Surrogate-model predictions

Compound; Functional; Separation work [J m⁻²]
P4/nmm HfSiS(001) on P63/mmc Ta2GaC(0001); estimated r2SCAN+rVV10; 2.39